These calculated values have been blurred a little, so none is exact

According to approximate DFT-HSE06, interstitial fluorine (F$_{\mathrm{i}}$) diffusion in zinc-blende GaSb (q = -1) has a 3D migration energy barrier E$_{m}$ of 0.72 eV.
According to approximate DFT-r2SCAN, diffusion of gallium-site magnesium via gallium vacancies in wurtzite GaN (q = -4) (remark: The guest and the vacancy have formal charges of one sign, so they may repel, and be kept together only by the definition) has a migration barrier within the (0 0 1) plane of 2.66 eV.